Calculated results with some random noise added

We ran approximate HSE06 on the 1NN complex of H at an interstitial site with a single N atom replacing O in alpha-Al2O3 [R-3c] and found that its binding energy (positive if they attract) (N_O(0) + H_i(+1) → N_O–H_i(+1)) is 0.21 eV.